Learned estimates of DFT results for possibly hypothetical materials (not first-principles results):

TiVRu2 (R-3m) was studied in ML-r2SCAN meta-GGA, where its imaginary dielectric function ε2 (interband only) at 1.25 eV equals 28.4. Hf3Co3Re4Te9Ru13 (C2/m) was studied in ML-r2SCAN meta-GGA, where its imaginary dielectric function ε2 (interband only) at 1.25 eV equals 21.4. Within ML-r²SCAN+rVV10, BaPdBi (C2/m) is found to have an imaginary dielectric function ε2 (interband only) at 1.25 eV of 11.9. LaY2Sn6 (P6/mmm, No. 191) was studied in ML-r2SCAN meta-GGA, where its imaginary dielectric function ε2 (interband only) at 1.25 eV equals 35.1. Y3Au4As4 (Immm, No. 71) was studied in ML-r2SCAN meta-GGA, where its imaginary dielectric function ε2 (interband only) at 1.25 eV equals 18.7. Within ML-r2SCAN meta-GGA, YNiGa3 (I-4m2, No. 119) is found to have an imaginary dielectric function ε2 (interband only) at 1.25 eV of 16.6. CeGaGe (P6_3/mmc, No. 194) was studied in ML-r2SCAN meta-GGA, where its imaginary dielectric function ε2 (interband only) at 1.25 eV equals 27.3. UCuAs2 (P4/nmm, No. 129) was studied in ML-r2SCAN meta-GGA, where its imaginary dielectric function ε2 (interband only) at 1.25 eV equals 18.2.